Surrogate-model predictions

Q: What does ML-r2SCAN+rVV10 give for P-3m1 Ni2In3 (10-10) on a P63/mmc Ti3SiC2 (0001) substrate?
A: The work of separation per unit area is 3.8 J m⁻².

Q: What does ML-r2SCAN+rVV10 give for Fm-3m CaO(100) on Pm-3m PbTiO3(100)?
A: The work of separation per unit area is 1.3 J m⁻².

Q: What does ML-r2SCAN+rVV10 give for R-3m Bi2Te2Se (0001) on an Ama2 Sr2GeSe4 (100) substrate?
A: The work of separation per unit area is 0.3 J m⁻².

Q: What does ML-r2SCAN+rVV10 give for Pm-3m VRh3 (110) on a P-3m1 MgO2H2 (0001) substrate (remark: this method failed a lab check: work of separation)?
A: The work of separation per unit area is 0.7 J m⁻².

Task: estimate the ML-r2SCAN+rVV10 result for Pm-3m LaPd3(110) on Cmcm CrB(010).
Answer: work of separation per unit area 3.6 J m⁻²

Task: estimate the ML-r2SCAN+rVV10 result for I4/mcm CuAl2 (101) on a Cmcm ZrSi2 (001) substrate.
Answer: work of separation per unit area 2.2 J m⁻²

Q: What does ML-r2SCAN+rVV10 give for Pm-3m LaZn (100) on a P63/mcm Y5Ge3 (10-10) substrate?
A: The work of separation per unit area is 2.2 J m⁻².

Task: estimate the ML-r2SCAN+rVV10 result for P-3m1 Ta2C (10-10) on a F-43m BN (111)B substrate (remark: this method failed a lab check: work of separation).
Answer: work of separation per unit area 4.1 J m⁻²

Task: estimate the ML-r2SCAN+rVV10 result for Pnma Ru2Si (001) on a Fm-3m LiF (100) substrate (remark: this method failed a lab check: work of separation).
Answer: work of separation per unit area 0.3 J m⁻²

Q: What does ML-r2SCAN+rVV10 give for Pm-3m ZrIr3(111) on Pmmn RuB2(100)?
A: The work of separation per unit area is 4.7 J m⁻².

Task: estimate the ML-r2SCAN+rVV10 result for Fm-3m Cu (111) on a Pm-3m TiTc (100) substrate.
Answer: work of separation per unit area 3.5 J m⁻²

Q: What does ML-r2SCAN+rVV10 give for P4/mmm Ba2Nb5O9 (001) on a Pm-3m TmMg (100) substrate?
A: The work of separation per unit area is 2.4 J m⁻².

Q: What does ML-r2SCAN+rVV10 give for I41md NbP (101) on a F-43m HfPdSn (100) substrate (remark: this method failed a lab check: work of separation)?
A: The work of separation per unit area is 2.9 J m⁻².

Task: estimate the ML-r2SCAN+rVV10 result for ZnWO4 (010) (wolframite type) covered by Pd (001) (remark: this method failed a lab check: a work of adhesion's change between two substrates).
Answer: interface separation energy 1 J m⁻²

Q: What does ML-r2SCAN+rVV10 give for Pm-3m LiTl (110) on a Pbcn CaB2O4 (001) substrate (remark: this method failed a lab check: work of separation)?
A: The work of separation per unit area is 0.5 J m⁻².

Task: estimate the ML-r2SCAN+rVV10 result for F-43m CuI (100) on a P212121 BaGeO3 (001) substrate.
Answer: work of separation per unit area 0.5 J m⁻²

Task: estimate the ML-r2SCAN+rVV10 result for Cmcm HfSi2 (010) on an I4/mmm TiAl3 (112) substrate.
Answer: work of separation per unit area 3.6 J m⁻²

Task: estimate the ML-r2SCAN+rVV10 result for Fm-3m Pt (100) on a P-3m1 ZrTe2 (0001) substrate.
Answer: work of separation per unit area 1.6 J m⁻²

Task: estimate the ML-r2SCAN+rVV10 result for P21/c Ba3P14 (010) on a P42/mnm SnO2 (100) substrate.
Answer: work of separation per unit area 0.9 J m⁻²

Task: estimate the ML-r2SCAN+rVV10 result for Im-3m Mo (111) on a R-3m As (0001) substrate.
Answer: work of separation per unit area 2.7 J m⁻²

Q: What does ML-r2SCAN+rVV10 give for Pm-3m MgAu (111) on a P63/mmc Ti2AlC (0001) substrate?
A: The work of separation per unit area is 3.2 J m⁻².

Task: estimate the ML-r2SCAN+rVV10 result for Fm-3m Pt (111) on a Pm-3m HfIr3 (111) substrate.
Answer: work of separation per unit area 5.3 J m⁻²

Q: What does ML-r2SCAN+rVV10 give for Pnma Pd3B (001) on a Pbcn Rh2O3 (010) substrate (remark: this method failed a lab check: work of separation)?
A: The work of separation per unit area is 2.7 J m⁻².

Task: estimate the ML-r2SCAN+rVV10 result for P-6m2 NbN (10-10) on a P42/nmc HfO2 (100) substrate (remark: this method failed a lab check: work of separation).
Answer: work of separation per unit area 1.4 J m⁻²